Rough figures, taken from calculations and perturbed at random

When In_Y + V_Y complex with charge -3 in Y2O3 (bixbyite) is calculated with approximate r2SCAN, the migration barrier (in all three dimensions) is 2.41 eV.